ML-r2SCAN meta-GGA predicts that Tl2CaI4 (Pbam) has a shear modulus of 6 GPa.